Estimates for ideal, clean interfaces

Calculations on In2O3(11−20) (corundum type) covered by RuAl(110) with surrogate r2SCAN+rVV10 (remark: this method failed a lab check: a work of adhesion's change between two substrates) yield an interface separation energy of 2.5 J m⁻².
Calculations on a monoclinic Gd3BiO3(001)/rhombohedral RbLaSe2(0001) junction with surrogate r2SCAN+rVV10 yield a work of separation per unit area of 0.5 J m⁻².